# ML estimates for known or invented materials (not calculations)

- a-BaO-SrO-SiO<sub>2</sub> (molar ratio 45:28:27): ML-r²SCAN with HSE06's shift (remark: a learned potential made the glass; this method failed a lab check) estimated Tauc gap 4.74 eV
- a-Al<sub>2</sub>O<sub>3</sub>-HfO<sub>2</sub>-PbO (molar ratio 55:37.2:7.8): ML-r²SCAN with HSE06's shift (remark: a learned potential made the glass; this method failed a lab check) estimated Tauc gap 5.12 eV
- a-Si<sub>0.92</sub>Mg<sub>0.08</sub>O<sub>0.77</sub>N<sub>0.77</sub>: ML-r²SCAN with HSE06's shift (remark: a learned potential made the glass; this method failed a lab check) estimated Tauc gap 5.14 eV
- a-GeO<sub>2</sub>-Nb<sub>2</sub>O<sub>5</sub> (molar ratio 74.2:25.8): ML-r²SCAN with HSE06's shift (remark: a learned potential made the glass; this method failed a lab check) estimated Tauc gap 4.67 eV
- amorphous Zr47Hf36La12Ti5 oxide: ML-r²SCAN with HSE06's shift (remark: a learned potential made the glass; this method failed a lab check) estimated Tauc gap 4.79 eV
- a-Hf<sub>0.89</sub>Ge<sub>0.11</sub>O<sub>0.8</sub>N<sub>0.8</sub>: ML-r²SCAN with HSE06's shift (remark: a learned potential made the glass; this method failed a lab check) estimated Tauc gap 3.25 eV
- amorphous Zr60Si26Ti14 oxide: ML-r²SCAN with HSE06's shift (remark: a learned potential made the glass; this method failed a lab check) estimated Tauc gap 4.55 eV
- a-Ge<sub>40</sub>S<sub>26</sub>As<sub>21</sub>Se<sub>13</sub>: ML-r²SCAN with HSE06's shift (remark: a learned potential made the glass; this method failed a lab check) estimated Tauc gap 0.93 eV
- amorphous Si92Al8 oxynitride with 60% N: ML-r²SCAN with HSE06's shift (remark: a learned potential made the glass; this method failed a lab check) estimated Tauc gap 5.02 eV
- a-Se<sub>57</sub>Si<sub>25</sub>As<sub>10</sub>S<sub>8</sub>: ML-r²SCAN with HSE06's shift (remark: a learned potential made the glass; this method failed a lab check) estimated Tauc gap 2.27 eV
- a-TiO<sub>2</sub>-Nb<sub>2</sub>O<sub>5</sub>-Ta<sub>2</sub>O<sub>5</sub> (molar ratio 87:7.9:5.1): ML-r²SCAN with HSE06's shift (remark: a learned potential made the glass; this method failed a lab check) estimated Tauc gap 4.05 eV
- a-ZrO<sub>2</sub>-HfO<sub>2</sub>-Ta<sub>2</sub>O<sub>5</sub>-Al<sub>2</sub>O<sub>3</sub> (molar ratio 40.7:35.8:12.3:11.1): ML-r²SCAN with HSE06's shift (remark: a learned potential made the glass; this method failed a lab check) estimated Tauc gap 4.99 eV
- a-Ti<sub>38</sub>In<sub>22</sub>Te<sub>21</sub>Se<sub>19</sub>: ML-r²SCAN with HSE06's shift (remark: a learned potential made the glass; this method failed a lab check) estimated Tauc gap 1.63 eV
- amorphous Ge12In19Ag9Te60: ML-r²SCAN with HSE06's shift (remark: a learned potential made the glass; this method failed a lab check) estimated Tauc gap 0.53 eV
- amorphous Cu49Ga30W21 oxide: ML-r²SCAN with HSE06's shift (remark: a learned potential made the glass; this method failed a lab check) estimated Tauc gap 3.81 eV
- a-Si<sub>0.89</sub>Al<sub>0.11</sub>O<sub>1.3</sub>N<sub>0.43</sub>: ML-r²SCAN with HSE06's shift (remark: a learned potential made the glass; this method failed a lab check) estimated Tauc gap 5.76 eV
- a-Se<sub>46</sub>Ge<sub>44</sub>Sb<sub>10</sub>: ML-r²SCAN with HSE06's shift (remark: a learned potential made the glass; this method failed a lab check) estimated Tauc gap 0.71 eV
- a-B<sub>2</sub>O<sub>3</sub>-SiO<sub>2</sub>-HfO<sub>2</sub> (molar ratio 33.3:37.3:29.3): ML-r²SCAN with HSE06's shift (remark: a learned potential made the glass; this method failed a lab check) estimated Tauc gap 6.41 eV
- amorphous B77Ti13La10 oxide: ML-r²SCAN with HSE06's shift (remark: a learned potential made the glass; this method failed a lab check) estimated Tauc gap 4.63 eV
- amorphous Ge29Sb25S46: ML-r²SCAN with HSE06's shift (remark: a learned potential made the glass; this method failed a lab check) estimated Tauc gap 0.83 eV
- a-P<sub>59</sub>Se<sub>41</sub>: ML-r²SCAN with HSE06's shift (remark: a learned potential made the glass; this method failed a lab check) estimated Tauc gap 1.59 eV
- amorphous Zn68Ba23B9 oxynitride with 49% N: ML-r²SCAN with HSE06's shift (remark: a learned potential made the glass; this method failed a lab check) estimated Tauc gap 2.20 eV
- a-La<sub>71</sub>Se<sub>21</sub>Sb<sub>8</sub>: ML-r²SCAN with HSE06's shift (remark: a learned potential made the glass; this method failed a lab check) estimated Tauc gap 2.35 eV
- amorphous Si58P24Zr18 oxide: ML-r²SCAN with HSE06's shift (remark: a learned potential made the glass; this method failed a lab check) estimated Tauc gap 6.05 eV
- amorphous Ge38Si36Zr26 oxide: ML-r²SCAN with HSE06's shift (remark: a learned potential made the glass; this method failed a lab check) estimated Tauc gap 5.63 eV
- a-B<sub>2</sub>O<sub>3</sub>-Li<sub>2</sub>O-Al<sub>2</sub>O<sub>3</sub> (molar ratio 77:14:9): ML-r²SCAN with HSE06's shift (remark: a learned potential made the glass; this method failed a lab check) estimated Tauc gap 7.62 eV
- amorphous Si82Mg18 oxynitride with 19% N: ML-r²SCAN with HSE06's shift (remark: a learned potential made the glass; this method failed a lab check) estimated Tauc gap 5.82 eV
- amorphous In68Ge18Sn8Si6 oxide: ML-r²SCAN with HSE06's shift (remark: a learned potential made the glass; this method failed a lab check) estimated Tauc gap 2.47 eV
- a-GeO<sub>2</sub>-TiO<sub>2</sub>-SiO<sub>2</sub> (molar ratio 54:32:14): ML-r²SCAN with HSE06's shift (remark: a learned potential made the glass; this method failed a lab check) estimated Tauc gap 4.75 eV
- amorphous N59Lu34Si7 oxynitride with 13% N: ML-r²SCAN with HSE06's shift (remark: a learned potential made the glass; this method failed a lab check) estimated Tauc gap 4.07 eV
- a-ZrO<sub>2</sub>-La<sub>2</sub>O<sub>3</sub>-Al<sub>2</sub>O<sub>3</sub> (molar ratio 90.7:5.5:3.8): ML-r²SCAN with HSE06's shift (remark: a learned potential made the glass; this method failed a lab check) estimated Tauc gap 5.17 eV
- a-Se<sub>75</sub>Ge<sub>14</sub>As<sub>11</sub>: ML-r²SCAN with HSE06's shift (remark: a learned potential made the glass; this method failed a lab check) estimated Tauc gap 1.70 eV